According to ML-r²SCAN, glassy hafnium zirconium aluminum oxide (Zr/(Hf+Zr+Al) = 0.19, Al/(Hf+Zr+Al) = 0.14) (remark: a learned potential made the glass) has a static dielectric constant ε_0 of 19.

At the ML-r²SCAN with HSE06 band edges level, Cr on the Sn site (Cr_Sn) in monoclinic ordered Sn0.1Ge0.1Si0.8 (Cm) (remark: further charges may be stable) shows a (0/−1) CTL above the VBM of 0.6 eV.

According to ML-r²SCAN+rVV10, 1L PbI2 in contact with Y(10-10) has an unrelaxed work of separation W_sep of 3.3 J/m2.

According to ML-r²SCAN+rVV10, glassy Te-S-As (39 at.% S and 20 at.% As, balance Te) (remark: a learned potential made the glass) has an E-modulus of 17 GPa.

According to ML-r²SCAN, hexagonal K2Ba2MnNbV2O12 (P-6m2) has a ΔE_f of -2.7 eV atom⁻¹.

At the ML-r²SCAN level, orthorhombic BaYTh2Pa3BeN10 (Cmcm) shows an electron effective mass m* of 0.8 m₀.

At the ML-r²SCAN+rVV10 with HSE06 band edges level, Pt3Sn(111) on LiAlO2(100) shows an electron injection barrier of 3.0 eV.

At the ML-r²SCAN level, tetragonal CdFe2Te4 (I4/mmm) shows a bulk modulus B_0 of 35 GPa.